Estimates, from a fitted model

# ML-estimated band gap energy [eV]; ML-estimated characteristic Debye temperature [K]
Sc6Zn5Re4O28 is 2.6, 430
Sn0.92Ge0.08S2 is 2.3, 230
Al0.92In0.08Se is 2.4, 230
Cs0.6Rb0.4H5O3 is 5.8, 250
CsErGeS4 is 3.2, 200
Al0.07In0.93As0.75Sb0.25 (F-43m, #216) is 0.36, 230
LaTe2Ag is 1.2, 190
Cs6Co2S5 is 2.1, 150
Na0.33Cu0.67In5S8 is 1.7, 250
Nb2TlPSe10 is 1.2, 170
BiAgSe0.4O0.6S is 1.1, 210
Sb1.88Te0.12O3 (Pccn, #56) is 2.9, 260
Rb2HgSe2(H2O)2 is 2.3, 160
In2Sc0.04B0.96P3O12 is 5.4, 450
ZnCu2In2O5 is 2.2, 350
ZnAgP0.9As0.1O4 is 3.8, 280
Ba2Eu0.94Dy0.06TaO6 is 3.8, 360
NiSiS3 is 1.5, 290
Ho2Cu1.88Mn0.12O5 is 2.1, 390
Ba3AsP is 1.0, 180
Zn0.9Sr0.1O is 3.2, 390
PrTaO4 (praseodymium orthotantalate) is 4.4, 400
Ho1.97Ni0.03O3 is 5.1, 400
Tb2HgO4 is 3.2, 270